Machine-learning estimates, not calculations

α-quartz silica, complex of a selenium dopant on an oxygen site and nitrogen in an interstitial position (Se_{O}–Nᵢ) / estimated HSE06 hybrid DFT (remark: shallow levels aren't counted) / acceptor ionization energy (0/-): 4.25 eV
4H-SiC [P63mc], F on C's site next to Nb on Si's site / ML-HSE06 hybrid DFT (remark: shallow levels aren't counted) / (4+/2+) charge transition level above the VBM: 0.42 eV
zircon-type hafnium silicate, complex of a carbon dopant on an oxygen site and hydrogen in an interstitial position (C_{O}–Hᵢ) / estimated HSE06 hybrid DFT (remark: shallow levels aren't counted) / (3+/+) charge transition level above the VBM: 2.34 eV
m-hafnium oxide, complex of a copper dopant on a hafnium site and nitrogen in an interstitial position (Cu_{Hf}–Nᵢ) / ML-HSE06 hybrid DFT (remark: shallow levels aren't counted) / acceptor ionization energy (0/-): 2.49 eV